README: all listed values are machine-learned estimates of what the stated method would give and should not be cited as calculations or measurements. Some random noise has been added.

The value we adopt for the ML-estimated r2SCAN+rVV10 interfacial work of separation of Zr-terminated ZrB2 (0001) coated with CuAu (101), with N impurities at 9.0e14 cm⁻² at the boundary (remark: this method has passed no lab check, and failed one on pairs that react) is 1.7 J m-2.
For a system consisting of W (110) on SrO-terminated SrTiO3 (001) with a sheet density of 4.9e14 S atoms per cm² trapped beneath the film (remark: not checked against measurements), the ML-estimated DFT (r2SCAN) relaxed work of separation is 0.4 J m-2.
System: a vacancy–titanium defect pair (V_O–Ti_i) in HfO4Si (I41/amd); functional: ML-estimated hybrid DFT (HSE06); binding energy (energy released on pairing) for neutral pair from neutral constituents: 2.9 eV.
ML-estimated DFT (r2SCAN) | a layer of Sb (0001) on a substrate of AlN (11-20) with Cl at 7.5 atoms per nm² sandwiched between them (remark: not checked against measurements) | interfacial work of separation | about 0.5 J m-2
We consider an interface between a-Ho2Si2O7 and Si (001) containing one Li atom in an interstitial position (remark: an idealized interface; a learned potential made the glass), for which the ML-estimated DFT (r2SCAN) segregation energy per dopant atom is -3.2 eV.
In this work, the binding energy (positive if they attract) (between neutral defects) for interstitial Al next to interstitial vanadium in wurtzite GaN (P63mc) at the ML-estimated hybrid DFT (HSE06) level is about 0.67 eV.
Method: ML-estimated r2SCAN+rVV10; property: relaxed film-substrate work of separation; structure: SrF2 (110) covered first with 1.1e15 Cr atoms per square centimetre and then with Pt (111) (remark: this method failed a lab check: a work of adhesion's change between two substrates); value: 1.5 J m-2.
The ML-estimated hybrid DFT (HSE06) number for the E_b (neutral pair from neutral constituents, > 0 is attractive) of the Ca_{Al}–Si_{O} pair in corundum (Al2O3) is 1.7 eV.
Applied to a substitutional barium impurity neighboring an interstitial platinum atom in diamond-cubic germanium, ML-estimated hybrid DFT (HSE06) gives the E_bind (positive if bound) for neutral pair from neutral constituents as about 2.1 eV.
For the binding energy (positive if they attract) (between neutral defects) of the Co_i–Bi_Ge complex in zinc blende Si0.5Ge0.5 (ordered alloy), ML-estimated hybrid DFT (HSE06) yields about 0.5 eV.
Checked the ML-estimated DFT (r2SCAN) segregation energy per dopant atom for one Bi atom in place of a host Si atom at the interface of Si (001) with an overlayer of YIn3 (remark: an idealized interface) and got about -1.9 eV.
In the case of an extra Ti atom between lattice sites placed at the ErBi-on-Si (110) interface (remark: an idealized interface), the interface segregation energy (lowest-energy interface site minus semiconductor bulk site) from ML-estimated DFT (r2SCAN) is -1.9 eV.
